# Neural-network predictions for known or invented materials

ML-r²SCAN+rVV10 predicts that BaBi2Se4 in bilayer form (remark: this method failed a lab check) has a work of adhesion (Wad) of 0.295 J/m^2.
ML-RPBE gives a (001)-oriented surface of nickel iridium oxide (NiIr3O8) in Immm an energy of adsorption of OH (GGA-RPBE) of 0.22 eV.
ML-HSE06 + spin-orbit coupling gives the In0.625Al0.375As0.625Sb0.375/In0.5Ga0.5As0.375P0.625 interface on In0.25Al0.75As(001) (remark: this method failed a lab check) a CBO (In0.5Ga0.5As0.375P0.625 − In0.625Al0.375As0.625Sb0.375) of -0.14 eV.
ML-HSE06 hybrid DFT predicts that C5H9ClN6O2 in P21 has an estimated bandgap energy of 4.35 eV.
ML-HSE06 hybrid DFT predicts that Cs3In4Ge6H9Pb3N11 in I-4 has an estimated bandgap energy of 0.00 eV.
ML-r²SCAN+rVV10 predicts that Na(110) on a Sr-terminated orthorhombic perovskite-type SrSnO3(010) substrate (remark: this method failed a lab check) has a separation work of 0.59 J/m^2.
ML-r2SCAN meta-GGA predicts that Cr3Ni3Pd intermetallic in P6_3/mmc has a formation energy of 0.05 eV per atom.
ML-r²SCAN+rVV10 predicts that CsBaP in P4/nmm has an electron effective mass m* of 0.39 m_e.
ML-r2SCAN meta-GGA predicts that LiCuSiO5 in R-3 has a r2SCAN high-frequency relative permittivity of 6.05.
ML-r²SCAN with HSE06 band edges predicts that VNi2Ga on AlN(000-1) (remark: this method failed a lab check) has an n-type Schottky barrier of 2.75 eV.
ML-r2SCAN meta-GGA predicts that Ca8Ti2Nb3Ni in R3m has a formation energy of 0.11 eV per atom.
ML-r2SCAN meta-GGA predicts that Cs2NaAsO4 in P21/m has a hole effective mass mp* of 9.1 m_e.
an ML model of the study of adsorption in HSE06 (starting from r²SCAN+rVV10's structures) predicts that a (11-20)-oriented surface of barium gallium nitride (Ba3GaN3) in P6_3/m has a ΔE_ads(CO) at the HSE06 level of -1.47 eV.
ML-r2SCAN meta-GGA gives Rh3Mo on amorphous HfSiO4 (remark: a learned potential made the glass) a work of separation with slabs frozen at the interface geometry of 1.05 J/m^2.
ML-r²SCAN and HSE06 predicts that K4Pa2TaVO12 in Aea2 has a static dielectric constant of 28.5.
ML-r2SCAN meta-GGA gives cobalt ruthenium oxide (Co3Ru4O12) in Im-3 an estimated bandgap energy of 0.00 eV.